Q: What does ML-r2SCAN+rVV10 give for Os(0001) on BaF2(110) (fluorite structure) (remark: this method failed a lab check)?
A: The work of separation W_sep is 0.46 J/m^2.

Q: What does ML-r2SCAN+U give for KZnCrF6 (P-31c, No. 163)?
A: The m_h* is 40 m0.

Task: estimate the ML-r2SCAN+U result for H2VRuO5 (P-1).
Answer: estimated VBM–CBM gap 0.40 eV

Task: estimate the ML-r2SCAN result for Ni and V on each other's sites in VNiB3 (Cmcm, No. 63) (charge: 0).
Answer: energy cost of swapping two nearby atoms 2.41 eV

Task: estimate the ML-r2SCAN result for CaV4In6Ir5Pt (C2/m, No. 12).
Answer: B_0 134 GPa

Q: What does ML-r2SCAN give for FrRb3Y12F40 (Fm-3m, No. 225)?
A: The heat of formation is -3.92 eV per atom.

Task: estimate the ML-HSE06 result for a native O interstitial (O_i) in CsSc(SeO4)2 (P-3, No. 147) (remark: further charges may be stable).
Answer: (0/+) level relative to the valence band maximum 2.02 eV

Task: estimate the ML-r2SCAN result for the (101) surface of Ru3Ni4 (I4/mmm).
Answer: vacuum work function 4.75 eV